Estimated by a model fitted to DFT

1. NbB2(0001) [P6/mmm] deposited on MgB2(10-10) [P6/mmm]: ML-predicted r2SCAN+rVV10 interfacial work of separation 5.7 J/m2
2. WSi2(101) [I4/mmm] deposited on NdGa2(10-12) [P6/mmm]: ML-predicted r2SCAN+rVV10 interfacial work of separation 2.6 J/m2
3. Pm-3m AuZn(110) on Cc Cu2GeSe3(010): ML-predicted r2SCAN+rVV10 (remark: this method failed a lab check: work of separation) interfacial work of separation 1.2 J/m2
4. BaMg2Sb2(0001) [P-3m1] deposited on RbTbSe2(10-11) [R-3m]: ML-predicted r2SCAN+rVV10 interfacial work of separation 0.4 J/m2
5. LiPb(10-11) [R-3m] deposited on NdB3O6(10-1) [C2/c]: ML-predicted r2SCAN+rVV10 (remark: this method failed a lab check: work of separation) interfacial work of separation 0.9 J/m2
6. P-421m BaTe3(100) on I4/mmm Ba4As2O(101): ML-predicted r2SCAN+rVV10 interfacial work of separation 0.9 J/m2
7. CsF(100) [Fm-3m] deposited on Ca4As2O(101) [I4/mmm]: ML-predicted r2SCAN+rVV10 interfacial work of separation 0.8 J/m2
8. Pnma BaBr2(001) on Fm-3m PbS(111): ML-predicted r2SCAN+rVV10 interfacial work of separation 0.3 J/m2